Q: What does ML-r2SCAN+rVV10 give for ML MoTe2 supported on Ti2CCl2?
A: The work of separation without relaxation is 0.27 J/m^2.

Q: What does ML-r2SCAN+rVV10 give for ML ZrNCl supported on PtTe?
A: The work of separation without relaxation is 0.23 J/m^2.

Task: estimate the ML-r2SCAN+rVV10 result for ML WSi2N4 supported on Ru (11-20).
Answer: work of separation without relaxation 0.87 J/m^2

Task: estimate the ML-r2SCAN+rVV10 result for ML InSe supported on TiTe2.
Answer: work of separation without relaxation 0.25 J/m^2

Q: What does ML-r2SCAN+rVV10 give for ML SnSe supported on Sb (0001)?
A: The work of separation without relaxation is 0.37 J/m^2.

Task: estimate the ML-r2SCAN+rVV10 result for monolayer WSe2 on Cu(111).
Answer: work of separation without relaxation 0.78 J/m^2

Q: What does ML-r2SCAN+rVV10 give for ML WSSe (Se side down) supported on In (101)?
A: The work of separation without relaxation is 0.40 J/m^2.

Q: What does ML-r2SCAN+rVV10 give for ML GaS supported on NiSi2 (110)?
A: The work of separation without relaxation is 0.31 J/m^2.

Task: estimate the ML-r2SCAN+rVV10 result for ML PtSe2 supported on Re (10-10).
Answer: work of separation without relaxation 3.55 J/m^2

Q: What does ML-r2SCAN+rVV10 give for ML HfS2 supported on Nb (100)?
A: The work of separation without relaxation is 2.96 J/m^2.

Q: What does ML-r2SCAN+rVV10 give for ML α-In2Se3 (octahedral In down) supported on TiS2?
A: The work of separation without relaxation is 0.25 J/m^2.

Q: What does ML-r2SCAN+rVV10 give for ML ZrS3 supported on Cu (111)?
A: The work of separation without relaxation is 1.50 J/m^2.

Task: estimate the ML-r2SCAN+rVV10 result for monolayer BiOI on Td-WTe2.
Answer: work of separation without relaxation 0.21 J/m^2

Task: estimate the ML-r2SCAN+rVV10 result for monolayer GaSe on Sn(100).
Answer: work of separation without relaxation 0.32 J/m^2

Q: What does ML-r2SCAN+rVV10 give for ML PtSe2 supported on In (001)?
A: The work of separation without relaxation is 0.51 J/m^2.

Q: What does ML-r2SCAN+rVV10 give for ML BiOCl supported on Mg (0001)?
A: The work of separation without relaxation is 0.33 J/m^2.

Task: estimate the ML-r2SCAN+rVV10 result for ML Sb2Te3 supported on Ru (10-10).
Answer: work of separation without relaxation 3.45 J/m^2

Q: What does ML-r2SCAN+rVV10 give for ML ZrS2 supported on Sn (100)?
A: The work of separation without relaxation is 0.47 J/m^2.

Q: What does ML-r2SCAN+rVV10 give for ML PtS2 supported on Zn (0001)?
A: The work of separation without relaxation is 0.58 J/m^2.

Q: What does ML-r2SCAN+rVV10 give for ML WSSe (S side down) supported on Ni (100)?
A: The work of separation without relaxation is 1.52 J/m^2.

Q: What does ML-r2SCAN+rVV10 give for ML PbI2 supported on HfTe2?
A: The work of separation without relaxation is 0.20 J/m^2.

Task: estimate the ML-r2SCAN+rVV10 result for monolayer WS2 on As(0001).
Answer: work of separation without relaxation 0.27 J/m^2

Q: What does ML-r2SCAN+rVV10 give for monolayer PtTe2 on Td-MoTe2?
A: The work of separation without relaxation is 0.28 J/m^2.

Q: What does ML-r2SCAN+rVV10 give for ML PdSe2 supported on Os (10-10)?
A: The work of separation without relaxation is 4.60 J/m^2.

Q: What does ML-r2SCAN+rVV10 give for monolayer PtSe2 on Rh(110)?
A: The work of separation without relaxation is 1.98 J/m^2.

Task: estimate the ML-r2SCAN+rVV10 result for monolayer MoTe2 on Rh(110).
Answer: work of separation without relaxation 1.76 J/m^2

Task: estimate the ML-r2SCAN+rVV10 result for ML GaSe supported on Sb (01-12).
Answer: work of separation without relaxation 0.29 J/m^2

Task: estimate the ML-r2SCAN+rVV10 result for monolayer WS2 on NiSi2(111).
Answer: work of separation without relaxation 0.35 J/m^2

Task: estimate the ML-r2SCAN+rVV10 result for ML MoS2 supported on ZrN (100).
Answer: work of separation without relaxation 1.27 J/m^2

Q: What does ML-r2SCAN+rVV10 give for ML PtS2 supported on ZrSiTe?
A: The work of separation without relaxation is 0.27 J/m^2.

Task: estimate the ML-r2SCAN+rVV10 result for ML ZrNCl supported on Cu (111).
Answer: work of separation without relaxation 0.37 J/m^2

Task: estimate the ML-r2SCAN+rVV10 result for monolayer GaTe on NbSe2.
Answer: work of separation without relaxation 0.26 J/m^2